These calculated values have been blurred a little, so none is exact.

This section concerns the F_O–La_Hf pair in monoclinic HfO2 (No. 14) (remark: the host may rearrange around F_O–La_Hf(+2)), whose transition level above valence band (+2/+1) in approximate HSE is 0.45 eV.
System: Al_Hf in monoclinic HfO2 (No. 14) (remark: the host may rearrange around Al_Hf(+1)); functional: approximate PBE0; transition level above valence band (+1/0): about 0.9 eV.
Property: transition level above valence band (0/-1); system: the F_O–Ge_Si pair in alpha-quartz SiO2 (No. 154); approximate HSE value: 4.77 eV.
For N_O in anatase TiO2 (No. 141), the transition level above valence band (+5/-1) expected from approximate r²SCAN is about 0.8 eV.
For Ba on Hf's site next to C on O's site in monoclinic HfO2 (P21/c) (remark: Ba_Hf–C_O(-2) has rearranged away from the named sites; the host may rearrange around Ba_Hf–C_O(-2)), the transition level above valence band (+2/-2) at the approximate r²SCAN level of theory is about 2.17 eV.
Within the approximate HSE approximation, the transition level above valence band (+1/0) for the Cl_O–V_Zn pair in wurtzite ZnO takes the value about 0.6 eV.
Within the approximate r²SCAN approximation, the transition level above valence band (+3/+1) for Cl on Te's site next to a vacancy of Te in ZnTe (F-43m) (remark: the host may rearrange around Cl_Te–v_Te(+1)) takes the value 0.28 eV.
Approximate HSE puts the transition level above valence band (-1/-3) for the C_O–Si_Al pair in alpha-Al2O3 at 7.47 eV.
Going by approximate r²SCAN, the transition level above valence band (+5/+4) for the C_N–V_Al pair in wurtzite AlN (remark: C_N–v_Al(+5) can rearrange into a lower defect; C_N–v_Al(+5) may not be converged; C_N–v_Al(+4) can rearrange into a lower defect; C_N–v_Al(+4) may not be converged; C_N–v_Al can rearrange into a lower defect) should be -0.05 eV.
For the transition level above valence band (+4/+2) for O on C's site next to S on C's site in 4H-SiC (P63mc) (remark: O_C–S_C(+4) may not be converged), the approximate r²SCAN value is 0.51 eV.
We consider the H_i–H_i pair in 4H-SiC (No. 186), for which the approximate r²SCAN transition level above valence band (0/-2) is 2.07 eV.
For the Ti_Ga–O_i pair in monoclinic Ga2O3, we find the approximate r²SCAN transition level above valence band (+1/-1) to be about 1.43 eV.
What does approximate HSE give for the transition level above valence band (+1/0) of the Pt_Si–Se_Si pair in diamond cubic Si? about 1.19 eV.
Method: approximate PBE0; property: transition level above valence band (0/-1); structure: Zr on Si's site next to interstitial O in alpha-quartz SiO2 (P3221); value: 3.77 eV.
